# Approximate values from a learned model

When P incorporated on the O sublattice in HfSr₃O₅ (space group P4/ncc) is calculated with ML-HSE06 (remark: further charges may be stable), the (0/+) charge transition level above the VBM is 2.14 eV.
We ran ML-HSE06 on S on F's site in ZnPdF6 (space group R-3) (remark: further charges may be stable) and found that its (0/+) charge transition level above the VBM is 1.79 eV.